Formula; Symmetry; Case; Functional; Remark; Result
Hg8 Zr1; I-42m; (102) surface plane; ML-r2SCAN+rVV10; -; surface energy 0.6 J m⁻²
TiAl (101)/MoSi2 (001) (molybdenum disilicide type) interface; -; -; ML-r2SCAN+rVV10; this method failed a lab check; work of separation (WoS) 3.7 J m⁻²